Calculated results with some random noise added

{"formula": "baddeleyite-type HfO2", "case": "W(Hf)–H(i)", "xc": "approximate HSE06", "trap level Et − Ev (2+/+) [eV]": 2.95}